{"formula": "AgBiP2Se6", "sg": "P2_1", "case": "(001) surface", "xc": "ML-r²SCAN+rVV10", "valence band maximum below the vacuum level [eV]": 5.75}
{"formula": "R-3m Al4C3(0001) on F-43m InSb(110)", "xc": "ML-r²SCAN+rVV10", "remark": "this method failed a lab check", "work of separation W_sep [J m-2]": 0.34}